Compound; Symmetry; Case; Functional; Result
LaCuO₂(11-20) (R-3m) on top of Si(100) (Fd-3m); -; -; ML-r²SCAN+rVV10 with HSE06 band edges; VBO (LaCuO₂ relative to Si) -1.9 eV
FeGaGe; #69; (131) surface; ML-DFT-PBEsol; surface energy σ 1.3 J m-2
Ba₃SnH₃₆Pb₂N₆O₁₈; #2; -; ML-r²SCAN+rVV10; elastic shear modulus 12 GPa
Au₂₄Al₇Sn; #139; (105) surface; ML-DFT-r2SCAN; surface energy σ 0.8 J m-2